Machine-learning estimates, not calculations

Crystal; Functional; Remark; Work of separation [J m-2]
P63mc BeO(11-20) on Fm-3m NaF(100); ML-r2SCAN+rVV10; -; 1
MgB4(100) on top of tetragonal GeO2(100); ML-r2SCAN+rVV10; -; 1.4
Pm-3m Po(100) on Pmc21 AlInN2(110) [wurtzite (10-10)]; ML-r2SCAN+rVV10; this method failed a lab check: work of separation; 1
Ru7B3(10-10) on top of Si2CN4(100); ML-r2SCAN+rVV10; this method failed a lab check: work of separation; 2
HfSi2(010) on top of TlBiS2(10-11); ML-r2SCAN+rVV10; this method failed a lab check: work of separation; 1.5
IrSi(101) on top of TaGe2(0001); ML-r2SCAN+rVV10; -; 3
AuSn(10-10) on top of Os(10-10); ML-r2SCAN+rVV10; -; 2.9
V(110) on GeO2(101) (rutile structure); ML-r2SCAN+rVV10; this method failed a lab check: a work of adhesion's change between two substrates; 5.2
P-6m2 ZrTe(11-20) on Im-3m Fe(100); ML-r2SCAN+rVV10; -; 2.1
RuSb2(110) on top of RbHoSe2(10-14); ML-r2SCAN+rVV10; -; 0.5
ThO2(110) on top of ilmenite-type CaSnO3(10-14); ML-r2SCAN+rVV10; -; 1.6
bcc W(110) on top of TlCl(100); ML-r2SCAN+rVV10; this method failed a lab check: work of separation; 0.5
Pbcn Mo2C(010) on Cmme Pb2OClF(001); ML-r2SCAN+rVV10; this method failed a lab check: work of separation; 1.5
hexagonal NbN(10-10) on top of Mo2C(101); ML-r2SCAN+rVV10; -; 3.5
ZrIr3(100) on top of Rb3AuO(110); ML-r2SCAN+rVV10; this method failed a lab check: work of separation; 0.7
P21/m TaSe3(10-1) on Fm-3m CdF2(111); ML-r2SCAN+rVV10; this method failed a lab check: work of separation; 0.3
HoTe(100) on top of cubic CdSe(100); ML-r2SCAN+rVV10; this method failed a lab check: work of separation; 1.1
RhSi(110)–Ru(0001) interface; ML-r2SCAN+rVV10; this method has passed no lab check, and failed one on pairs that react; 4.1
MgAg(100) on top of BAs(100); ML-r2SCAN+rVV10; this method failed a lab check: work of separation; 2
fcc Co(111) on top of Pt6Si5(001); ML-r2SCAN+rVV10; -; 4.2
NaHF2(01-12) on top of CuAlTe2(110); ML-r2SCAN+rVV10; -; 0.4
I4/mmm TiAl3(101) on I4/mmm Na2HgO2(001); ML-r2SCAN+rVV10; this method failed a lab check: work of separation; 1.3
Cu2CdSnS4(001) on top of perovskite CaSnO3(010); ML-r2SCAN+rVV10; -; 0.8
FeAl6(001) on top of Y3TaO7(110); ML-r2SCAN+rVV10; this method failed a lab check: work of separation; 1.7